{"compound": "YScO3(001) (Pnma)/CaIn2P2(10-10) (P63/mmc) heterojunction", "method": "ML-r2SCAN+rVV10 with HSE06 band edges", "valence offset (film less substrate) [eV]": -3.8}
{"compound": "tetragonal LaPt2ZnGa", "space_group": "#119", "method": "ML-r²SCAN", "estimated band gap [eV]": 0.0}
{"compound": "Ge25Si19Ga10Te46 glass", "method": "an ML model of a learned potential", "density [g/cm³]": 4.8}
{"compound": "amorphous Lu75Ca14Al11 oxynitride with 50% N", "method": "ML-r2SCAN+rVV10", "remark": "a learned potential made the glass", "formation energy [eV/atom]": -2.5}
{"compound": "orthorhombic Ti3GaN", "space_group": "#63", "system": "(023) slab", "method": "ML-r²SCAN", "surface energy [J/m2]": 2.2}
{"compound": "Ti3Hf on amorphous Al2O3 with 4.5 O/nm² between them", "method": "ML-r²SCAN", "remark": "a learned potential made the glass", "unrelaxed work of separation [J/m²]": 3.0}
{"compound": "monoclinic AgLiSnO3", "space_group": "#12", "method": "ML-r²SCAN", "estimated band gap [eV]": 1.2}
{"compound": "Te(100) (Fd-3m) contacted by Ag3Sn(100) (Pmmn)", "method": "ML-r2SCAN+rVV10 with HSE06 band edges", "remark": "this method failed a lab check", "electron barrier [eV]": 0.3}